Predictions of a model fitted to DFT for possibly hypothetical materials:

We ran ML-r2SCAN+rVV10 with HSE06 band edges on a film of Rh (111) on LaInO3 (001) (orthorhombic perovskite structure) and found that its E_c − E_F at the interface is 1.85 eV. When a film of Cu (001) on Na2O (111) (antifluorite structure) is calculated with ML-r2SCAN+rVV10 with HSE06 band edges, the E_c − E_F at the interface is 2.47 eV. When Mg(0001) on YVO4(100) (zircon structure) is calculated with ML-r2SCAN+rVV10 with HSE06 band edges, the E_c − E_F at the interface is 0.19 eV. When a film of Au (001) on LaScO3 (010) (orthorhombic perovskite structure) is calculated with ML-r2SCAN+rVV10 with HSE06 band edges, the E_c − E_F at the interface is 3.88 eV. When a film of Al3Sc (111) on In2O3 (0001) (corundum structure) is calculated with ML-r2SCAN+rVV10 with HSE06 band edges, the E_c − E_F at the interface is -0.72 eV. We ran ML-r2SCAN+rVV10 with HSE06 band edges on a film of Ni (001) on C (001) (diamond structure) and found that its E_c − E_F at the interface is 4.38 eV. When a film of Ir (111) on PbF2 (111) (fluorite structure) is calculated with ML-r2SCAN+rVV10 with HSE06 band edges, the E_c − E_F at the interface is 2.92 eV. We ran ML-r2SCAN+rVV10 with HSE06 band edges on a film of TiN (001) on CaMoO4 (001) (scheelite structure) and found that its E_c − E_F at the interface is 0.34 eV. When Pd(111) on Al2SiO5(001) (andalusite structure) is calculated with ML-r2SCAN+rVV10 with HSE06 band edges, the E_c − E_F at the interface is 4.19 eV. When a film of Ni (111) on Bi2O3 (010) (bismite structure) is calculated with ML-r2SCAN+rVV10 with HSE06 band edges, the E_c − E_F at the interface is 1.27 eV. We ran ML-r2SCAN+rVV10 with HSE06 band edges on a film of Rh (001) on YAlO3 (001) (orthorhombic perovskite structure) and found that its E_c − E_F at the interface is 3.89 eV. When a film of Zn (0001) on YF3 (001) (β-YF3 structure) is calculated with ML-r2SCAN+rVV10 with HSE06 band edges, the E_c − E_F at the interface is 4.16 eV. We ran ML-r2SCAN+rVV10 with HSE06 band edges on a film of Au (111) on YTaO4 (010) (M′-fergusonite structure) and found that its E_c − E_F at the interface is 1.93 eV. We ran ML-r2SCAN+rVV10 with HSE06 band edges on a film of Fe (110) on MgAl2O4 (001) (spinel structure) and found that its E_c − E_F at the interface is 3.01 eV. We ran ML-r2SCAN+rVV10 with HSE06 band edges on a film of Sn (100) on SnO2-terminated BaSnO3 (001) (cubic perovskite structure) and found that its E_c − E_F at the interface is -0.23 eV. When Fe(110) on YAlO3(100) (orthorhombic perovskite structure) is calculated with ML-r2SCAN+rVV10 with HSE06 band edges, the E_c − E_F at the interface is 3.04 eV. We ran ML-r2SCAN+rVV10 with HSE06 band edges on a film of Zn (0001) on MgF2 (110) (rutile structure) and found that its E_c − E_F at the interface is 2.41 eV. We ran ML-r2SCAN+rVV10 with HSE06 band edges on Ir(001) on BP(110) (zinc blende structure) and found that its E_c − E_F at the interface is 1.48 eV. When RuAl(110) on BaO-ended BaSnO3(001) (cubic perovskite structure) is calculated with ML-r2SCAN+rVV10 with HSE06 band edges, the E_c − E_F at the interface is -0.43 eV. We ran ML-r2SCAN+rVV10 with HSE06 band edges on Ag(001) on MgF2(100) (rutile structure) and found that its E_c − E_F at the interface is 2.19 eV. We ran ML-r2SCAN+rVV10 with HSE06 band edges on a film of Ni (111) on Ga2O3 (01−12) (corundum structure) and found that its E_c − E_F at the interface is 1.51 eV. We ran ML-r2SCAN+rVV10 with HSE06 band edges on a film of Ti (0001) on LiGaO2 (010) (β-NaFeO2 structure) and found that its E_c − E_F at the interface is 0.74 eV. When a film of AgMg (110) on Ta2O5 (111) (B-type pentoxide structure) is calculated with ML-r2SCAN+rVV10 with HSE06 band edges, the E_c − E_F at the interface is 0.57 eV. When a film of Pt (111) on NaCl (001) (rock salt structure) is calculated with ML-r2SCAN+rVV10 with HSE06 band edges, the E_c − E_F at the interface is 3.78 eV. We ran ML-r2SCAN+rVV10 with HSE06 band edges on a film of Mg (0001) on Si2N2O (110) (sinoite structure) and found that its E_c − E_F at the interface is 3.43 eV. When a film of CoAl (110) on Ti-terminated PbTiO3 (100) (tetragonal perovskite structure) is calculated with ML-r2SCAN+rVV10 with HSE06 band edges, the E_c − E_F at the interface is 0.62 eV. When a film of Ta (110) on SrF2 (110) (fluorite structure) is calculated with ML-r2SCAN+rVV10 with HSE06 band edges, the E_c − E_F at the interface is 2.50 eV. When a film of Fe (110) on Y2SiO5 (−111) (X2 oxyorthosilicate structure) is calculated with ML-r2SCAN+rVV10 with HSE06 band edges, the E_c − E_F at the interface is 2.68 eV. We ran ML-r2SCAN+rVV10 with HSE06 band edges on a film of La (111) on ZrO2 (110) (polar orthorhombic hafnia structure) and found that its E_c − E_F at the interface is 1.06 eV. When Pt(001) on CaTiO3(001) (orthorhombic perovskite structure) is calculated with ML-r2SCAN+rVV10 with HSE06 band edges, the E_c − E_F at the interface is 0.82 eV. When Os(0001) on LiTaO3(11−20) (lithium niobate structure) is calculated with ML-r2SCAN+rVV10 with HSE06 band edges, the E_c − E_F at the interface is 1.81 eV. When a film of W (110) on Ta2O5 (111) (B-type pentoxide structure) is calculated with ML-r2SCAN+rVV10 with HSE06 band edges, the E_c − E_F at the interface is 0.89 eV.